Compound & Symmetry & Theory & Result \\
\hline
Mg$_2$Cd$_2$TeSe$_3$ & C2, monoclinic & ML-HSE06 & α$_e$ 31.9 Å³ per formula unit \\
Rb$_2$MgNp$_3$O$_{12}$ & C2/m, monoclinic & ML-HSE06, on the structure from r2SCAN+U, of the electrons alone, at long wavelengths & refractive index 1.87 \\
KNaTmF5 & P21/c & ML-r2SCAN & Debye temperature from the mean lattice vibrational frequency 449 K \\
cubic HoTe(100) on top of cubic InAs(100), fit 2 & - & ML-r2SCAN+rVV10 & interface dipole -0.90 eV \\